Task: estimate the ML-r2SCAN+U result for Mg₃Mn₃(AsO₄)₄ (#14).
Answer: volume 12.5 Å³ per atom

Q: What does ML-r²SCAN give for Ba₃Mo₂O₉ (#167)?
A: The electron polaron mass is 13.2 m_e.